## Fe1 Se4 in No. 212
ML-r2SCAN results
maximum magnetic moment on an individual atom: 3.13 μB

## O12 P2 Ru1 Sn3 Zr1 in No. 65
ML-r2SCAN shifted to the HSE06 gap results
refractive index along the c axis at 589 nm: 2.20

## CuGaS₂(110) [I4̄2d] with a NaInSe₂(101̄4) [R3̄m] overlayer, fit 2
ML-r2SCAN+rVV10 with HSE06 band edges results
ΔE_c (NaInSe₂ relative to CuGaS₂): -1.21 eV

## Ag1 Ga3 La4 in No. 25
ML-r2SCAN results
Im ε_inter at ħω = 1 eV: 35.2